Estimates for ideal, clean interfaces

Crystal; Method; Remark; W_sep [J m⁻²]
Ag(110) [Fm-3m]/Ni3S2(10-11) [R32] interface; ML-estimated r2SCAN+rVV10; -; 1.44
V(110) on PdCoO2(01−12) (delafossite structure); ML-estimated r2SCAN+rVV10; this method has passed no lab check, and failed one on pairs that react; 4.25
Pd7Se4(010) [P21212]/ThIr5(10-10) [P6/mmm] interface; ML-estimated r2SCAN+rVV10; -; 3.14
Be(0001) on In2O3(01−12) (corundum structure); ML-estimated r2SCAN+rVV10; this method failed a lab check: a work of adhesion's change between two substrates; 2.02
V3Sn(100) [Pm-3n]/ZrO2(110) [Pca21] interface; ML-estimated r2SCAN+rVV10; this method failed a lab check: work of separation; 2.76
P4/nmm SnO(001) on Fm-3m TmN(100); ML-estimated r2SCAN+rVV10; -; 0.53
LaCd(111) [Pm-3m]/Ti3AlC2(0001) [P63/mmc] interface; ML-estimated r2SCAN+rVV10; -; 2.58
SrCl2(111) [Fm-3m]/InF3(0001) [R-3c] interface; ML-estimated r2SCAN+rVV10; -; 0.51
HfC(100) [Fm-3m]/SrCN2(01-12) [R-3m] interface; ML-estimated r2SCAN+rVV10; this method failed a lab check: work of separation; 0.82
Ni2Si(101) [Pnma]/BaI2(001) [Pnma] interface; ML-estimated r2SCAN+rVV10; this method failed a lab check: work of separation; 0.78
ScAl3(111) [Pm-3m]/NiMnSb(100) [F-43m] interface; ML-estimated r2SCAN+rVV10; -; 2.94
Ca4Bi2O(001) [I4/mmm]/MgTe(10-10) [P63mc] interface; ML-estimated r2SCAN+rVV10; -; 0.54
AlN(0001)A [P63mc]/GdAlO3(001) [Pnma] interface; ML-estimated r2SCAN+rVV10; -; 2.86
LaZn(111) [Pm-3m]/SrGeTeO6(0001) [P312] interface; ML-estimated r2SCAN+rVV10; this method failed a lab check: work of separation; 1.58
Cu6Sn5(001) [C2/c]/CaS(100) [Fm-3m] interface; ML-estimated r2SCAN+rVV10; this method failed a lab check: work of separation; 0.66
Pm-3m LaPd3(110) on Fm-3m HfN(100); ML-estimated r2SCAN+rVV10; -; 2.59